Estimates for ideal, clean interfaces

{"compound": "F-43m BeS(111)A on Fd-3m C(111)", "method": "ML-estimated r²SCAN+rVV10", "work of interfacial separation [J m-2]": 3.29}
{"compound": "TaB2 (10-11) grown on TbHg (110)", "method": "ML-estimated r²SCAN+rVV10", "work of interfacial separation [J m-2]": 2.51}
{"compound": "NdOCl (001) grown on RbLuS2 (10-11)", "method": "ML-estimated r²SCAN+rVV10", "work of interfacial separation [J m-2]": 0.26}
{"compound": "PtAl (100) grown on hexagonal CdS (11-20)", "method": "ML-estimated r²SCAN+rVV10", "remark": "this method failed a lab check: work of separation", "work of interfacial separation [J m-2]": 1.37}